Machine-learning estimates, not calculations

| Formula | Space group | Case | Method | Remark | Result |
|---|---|---|---|---|---|
| diamond | - | In on C's site next to interstitial H | ML-estimated HSE06 | shallow levels aren't counted | E_C − ε(+1/0) 4.94 eV |
| beta-Ga2O3 | C2/m | Ag_Ga-Ge_Ga complex | ML-HSE06 | - | neutral complex dissociation energy 3.24 eV |
| zinc-blende InP | - | substitutional Ga on the P site directly beside substitutional F on the P site | ML-predicted HSE06 | - | reaction energy gain for F_P(+2) + Ga_P(0) → F_P–Ga_P(+2) 0.57 eV |
| HfSiO4 | I41/amd | As_O-O_Si pair | surrogate HSE06 | - | binding energy (positive if they attract) (between neutral defects) 3.13 eV |
| B4 ZnO | - | interstitial Cr paired with interstitial Zn | ML-HSE06 | shallow levels aren't counted | +3/+2 transition level relative to the CBM (downward) 1.41 eV |
| theta-Al2O3 | - | single Ga atom replacing Al in the first coordination shell of a single Cu interstitial | ML-HSE06 | - | energy gain upon Ga_Al(0) + Cu_i(+1) → Ga_Al–Cu_i(+1) 0.03 eV |
| diamond-cubic Ge | - | copper interstitial beside a tellurium atom occupying a germanium site | estimated HSE06 | shallow levels aren't counted | transition level above valence band (+3/+1) 0.46 eV |
| diamond cubic Si | Fd-3m | substitutional Pd on the Si sublattice next to Sn on the Si site | ML-predicted HSE06 | - | binding energy associated with Pd_Si(+1) + Sn_Si(0) → Pd_Si–Sn_Si(+1) 0.24 eV |
| monoclinic hafnium dioxide | P2_1/c, #14 | pair made of an interstitial vanadium atom and Y replacing Hf | surrogate HSE06 | shallow levels aren't counted | donor ionization energy (0/+) 2.18 eV |
| 4H-SiC | - | nearest-neighbour pair of substitutional Ag on the C site and Ti at a site normally held by Si | surrogate HSE06 | shallow levels aren't counted | transition level for +2/+1 relative to the VBM 0.31 eV |
| rock-salt MgO | - | interstitial H and substitutional Sc on the Mg site side by side | ML-HSE06 | - | binding energy (positive if they attract) (between neutral defects) 3.23 eV |
| wurtzite AlN | - | Mn-on-Al substitution paired with the Sc-on-Al substitution at nearest-neighbour distance | estimated HSE06 | shallow levels aren't counted | +2/+1 thermodynamic level (from VBM) 0.65 eV |
| α-quartz SiO2 | - | B substituting for Si paired with the Ba_Si substitutional defect at nearest-neighbour distance | surrogate HSE06 | shallow levels aren't counted | energy of the +2/+1 transition above the valence band top 0.17 eV |
| baddeleyite (ZrO2) | - | Ti-on-Zr substitution adjacent to P at a site normally held by O | ML-estimated HSE06 | shallow levels aren't counted | position of the +3/-1 level above the VBM 2.68 eV |
| zinc-blende AlAs | - | nearest-neighbour pair of one Cu atom in place of a host Al atom and a vacancy left by a missing As atom | estimated HSE06 | - | binding energy (positive if they attract) (between neutral defects) 2.46 eV |
| 2H-WSe2 | - | substitutional Te on the Se site and the N-on-Se substitution on neighbouring sites | surrogate HSE06 | - | binding energy (positive if they attract) (Fermi level at the conduction band's bottom) 0.15 eV |
| rutile (TiO2) | - | 1NN complex of the H_i defect with Li substituting for Ti | ML-HSE06 | - | binding energy when E_F lies at mid-gap 0.32 eV |
| CuAu-type InGaAs2 | - | Mo_Ga-Co_i complex, an ordered alloy | ML-predicted HSE06 | - | stabilization energy of the pair in Mo_Ga(0) + Co_i(+1) + e⁻ → Mo_Ga–Co_i(0) 0.25 eV |
| BN | F-43m | Y occupying one B site and Mg substituting for B side by side | ML-estimated HSE06 | - | complex binding energy for total charge +2 1.37 eV |
| YF3 | Pnma | Lu migration by the interstitial mechanism, orthorhombic, charge +1 | estimated HSE06 | - | long-range migration barrier 1.3 eV |
| ZnTe | F-43m | interstitial Cu next to interstitial N | surrogate HSE06 | - | energy lowering upon pairing, Cu_i(+1) + N_i(-1) → Cu_i–N_i(0) 0.8 eV |
| fluorite CaF2 | - | 1NN complex of a single Sn atom replacing Ca with the H_i defect | surrogate HSE06 | - | complex binding energy, Sn_Ca(+2) + H_i(+1) → Sn_Ca–H_i(+3) -0.63 eV |
| bixbyite Sc2O3 | - | 1NN complex of Ti occupying one Sc site with a vacant O site | surrogate HSE06 | shallow levels aren't counted | transition level above valence band (+1/0) 4.24 eV |
| hexagonal La2O3 | P-3m1 | 1NN complex of the Si-on-La substitution with Nb occupying one La site | ML-HSE06 | - | neutral-state association energy 0.46 eV |